Machine-learning estimates, not calculations

When I41/amd YSi2(103) on Pmc21 ScAlN2(010) [wurtzite (10-10)] is calculated with ML-estimated r²SCAN+rVV10 (remark: this method failed a lab check: work of separation), the work of separation is 1.6 J/m².
We ran ML-estimated r²SCAN+rVV10 on LuIr2(111) on hexagonal MoTe2(0001) (remark: this method failed a lab check: work of separation) and found that its work of separation is 1.4 J/m².
We ran ML-estimated r²SCAN+rVV10 on Rh(111) on CaMg2Sb2(0001) (remark: this method failed a lab check: work of separation) and found that its work of separation is 2.2 J/m².
When VB(111) on Ag3PSe4(110) is calculated with ML-estimated r²SCAN+rVV10 (remark: this method failed a lab check: work of separation), the work of separation is 1.8 J/m².
We ran ML-estimated r²SCAN+rVV10 on BaHBr(001) on BeO(10-10) and found that its work of separation is 0.6 J/m².
We ran ML-estimated r²SCAN+rVV10 on LaPt2(110) on Y2O3(110) (remark: this method failed a lab check: work of separation) and found that its work of separation is 1.7 J/m².
When Pbca PdSe2(001) on Pnma SrZrO3(010) is calculated with ML-estimated r²SCAN+rVV10, the work of separation is 0.7 J/m².
We ran ML-estimated r²SCAN+rVV10 on P63/mmc Zr2InN(0001) on P63/mmc AuSn(0001) and found that its work of separation is 3.5 J/m².
When V2GaC(0001) on TaN(10-11) (P-62m) is calculated with ML-estimated r²SCAN+rVV10, the work of separation is 4.4 J/m².
We ran ML-estimated r²SCAN+rVV10 on C2/m Ni3Sn4(100) on P63mc MoN(10-10) and found that its work of separation is 2.4 J/m².
We ran ML-estimated r²SCAN+rVV10 on HgPo(100) on BaH2(011) (remark: this method failed a lab check: work of separation) and found that its work of separation is 0.7 J/m².
When MoP(0001) on Sn(101) is calculated with ML-estimated r²SCAN+rVV10, the work of separation is 4.1 J/m².
When Fe(110) on ErMg(110) is calculated with ML-estimated r²SCAN+rVV10, the work of separation is 3.3 J/m².
When Nb2AlC(0001) on ScTe(10-10) is calculated with ML-estimated r²SCAN+rVV10, the work of separation is 1.6 J/m².
When Zr(0001) on ScAl3(110) is calculated with ML-estimated r²SCAN+rVV10, the work of separation is 3.4 J/m².
We ran ML-estimated r²SCAN+rVV10 on Fm-3m CaF2(111) on Pmn21 Cu2CdSiSe4(010) and found that its work of separation is 0.3 J/m².